Estimated by a model fitted to DFT

| Crystal | Method | Remark | Result |
|---|---|---|---|
| P63/mmc Zn(0001) on P63/mmc Ti2InN(0001) | surrogate r2SCAN+rVV10 | - | interface separation energy 3.4 J/m^2 |
| Fm-3m Cu(100) on Cmc21 SrBi2Ta2O9(100) | surrogate r2SCAN+rVV10 | this method failed a lab check: work of separation | interface separation energy 1.3 J/m^2 |
| I4/mmm In(110) on Im-3m Nb(110) | surrogate r2SCAN+rVV10 | - | interface separation energy 2.6 J/m^2 |
| P4/mmm CuAu(001) on Fm-3m NaCl(100) | surrogate r2SCAN+rVV10 | this method failed a lab check: work of separation | interface separation energy 0.5 J/m^2 |
| R-3m CuCrO2(1-102) on R-3m TlBiS2(0001) | surrogate r2SCAN+rVV10 | - | interface separation energy 0.4 J/m^2 |
| Pm-3m Ni3Si(110) on Pnna GeAsSe(001) | surrogate r2SCAN+rVV10 | this method failed a lab check: work of separation | interface separation energy 2 J/m^2 |
| Pm-3m LaPb3(100) on Fm-3m PbF2(111) | surrogate r2SCAN+rVV10 | this method failed a lab check: work of separation | interface separation energy 0.9 J/m^2 |
| P63/mmc MnBi(10-10) on Im-3m Li(111) | surrogate r2SCAN+rVV10 | - | interface separation energy 1.6 J/m^2 |
| Pnma ZrPtGe(001) on Pm-3m SrTiO3(100) | surrogate r2SCAN+rVV10 | this method failed a lab check: work of separation | interface separation energy 1.6 J/m^2 |
| P63/mmc Cd(10-11) on P-62m Pd2Si(10-10) | surrogate r2SCAN+rVV10 | - | interface separation energy 2.4 J/m^2 |
| Im-3m V(100) on I4/mmm Nd2O2Te(103) | surrogate r2SCAN+rVV10 | this method failed a lab check: work of separation | interface separation energy 1.8 J/m^2 |
| I4/mmm Mn2Au(001) on Pnma Sr3SiO(010) | surrogate r2SCAN+rVV10 | this method failed a lab check: work of separation | interface separation energy 1.2 J/m^2 |
| Cmcm TiSi2(021) on Fd-3m Si(110) | surrogate r2SCAN+rVV10 | this method failed a lab check: work of separation | interface separation energy 2.3 J/m^2 |
| Cr(110) on O-ended PtCoO2(0001) (delafossite structure) | surrogate r2SCAN+rVV10 | this method has passed no lab check, and failed one on pairs that react | work of interfacial separation per unit area 4.6 J/m^2 |
| CaMoO4(001) covered by Cd(0001) | surrogate r2SCAN+rVV10 | this method failed a lab check: a work of adhesion's change between two substrates | work of interfacial separation per unit area 0.4 J/m^2 |
| P63/mmc Ta2AlC(0001) on Pbam Ru5Si3(110) | surrogate r2SCAN+rVV10 | - | interface separation energy 5.6 J/m^2 |
| Cmcm YGe3(010) on Fm-3m TiC(100) | surrogate r2SCAN+rVV10 | - | interface separation energy 2.2 J/m^2 |
| Pm-3m ScAl3(100) on Pm-3m Sc3InN(100) | surrogate r2SCAN+rVV10 | - | interface separation energy 2.5 J/m^2 |
| Cmcm Hf3AlN(001) on I41/amd Sn(101) | surrogate r2SCAN+rVV10 | - | interface separation energy 2.5 J/m^2 |
| Pm-3m TbHg(100) on P-421m AgYTe2(001) | surrogate r2SCAN+rVV10 | this method failed a lab check: work of separation | interface separation energy 1.7 J/m^2 |
| I4/mmm In(001) on P-4m2 InGaSb2(001) [zincblende (100)] | surrogate r2SCAN+rVV10 | this method failed a lab check: work of separation | interface separation energy 0.8 J/m^2 |
| RuB2(110) covered by Re(0001) | surrogate r2SCAN+rVV10 | this method has passed no lab check, and failed one on pairs that react | work of interfacial separation per unit area 5 J/m^2 |
| P21/m PbTi3O7(001) on F-43m GaN(111)B | surrogate r2SCAN+rVV10 | - | interface separation energy 1.7 J/m^2 |
| Im-3m Nb(110) on P-1 CaGe2O5(100) | surrogate r2SCAN+rVV10 | this method failed a lab check: work of separation | interface separation energy 2.6 J/m^2 |
| Pm-3m Cu3Au(100) on Fm-3m VN(100) | surrogate r2SCAN+rVV10 | - | interface separation energy 2 J/m^2 |
| Fm-3m Cu(100) on I222 Ag2BaSnSe4(001) | surrogate r2SCAN+rVV10 | this method failed a lab check: work of separation | interface separation energy 1.4 J/m^2 |
| Pbcn Mo2C(010) on P6/mmm ZrB2(10-11) | surrogate r2SCAN+rVV10 | - | interface separation energy 4.4 J/m^2 |
| P6/mmm BaAg5(0001) on I-42d MgGeP2(100) | surrogate r2SCAN+rVV10 | this method failed a lab check: work of separation | interface separation energy 1.6 J/m^2 |
| C2/m Ni3Sn4(20-1) on P-3m1 CaI2(0001) | surrogate r2SCAN+rVV10 | this method failed a lab check: work of separation | interface separation energy 0.3 J/m^2 |
| P63/mmc BN(0001) on P63/mmc BaAgP(11-20) | surrogate r2SCAN+rVV10 | - | interface separation energy 0.4 J/m^2 |
| F-43m BN(111)A on R-3m TlBiTe2(0001) | surrogate r2SCAN+rVV10 | - | interface separation energy 0.5 J/m^2 |
| Pm-3m TbMg(111) on Fm-3m NbN(100) | surrogate r2SCAN+rVV10 | - | interface separation energy 2.1 J/m^2 |